Estimates for ideal, clean interfaces

According to ML-r2SCAN+rVV10, Cu3NbS4(110) with a MgGeN2(010) overlayer has a work of separation of 0.9 J/m^2.

At the ML-r2SCAN+rVV10 level, P63/mmc Os(10-11) on I23 Bi12SiO20(110) (remark: this method failed a lab check: work of separation) shows a work of separation of 2 J/m^2.

According to ML-r2SCAN+rVV10, R-3m KLaO2(0001) on P-3m1 AgScSe2(10-10) has a work of separation of 0.4 J/m^2.

At the ML-r2SCAN+rVV10 level, CoGe2(110) with a RuO2(101) overlayer shows a work of separation of 2.4 J/m^2.

At the ML-r2SCAN+rVV10 level, ZnSnAs2(110) with a PdCoO2(0001) overlayer (remark: this method failed a lab check: work of separation) shows a work of separation of 3.1 J/m^2.

At the ML-r2SCAN+rVV10 level, C2/m Nb2Se(100) on P63/mmc Hf(10-11) shows a work of separation of 2.9 J/m^2.

At the ML-r2SCAN+rVV10 level, NiF2(110) with a Si(110) overlayer shows a work of separation of 1.2 J/m^2.

At the ML-r2SCAN+rVV10 level, HoRh(111) with an AlB2-type YSi2(10-10) overlayer shows a work of separation of 3.5 J/m^2.